Machine-learning estimates, not calculations

With estimated r2SCAN+rVV10, we obtain for CsCl-type TbZn(110) deposited on cubic LaTe(100) a work of interfacial separation of 1.3 J m-2.

Calculations on marcasite-type CuSe₂(001) deposited on anti-ThCr2Si2-type Gd₂BiO₂(001) with estimated r2SCAN+rVV10 yield a work of interfacial separation of 3.1 J m-2.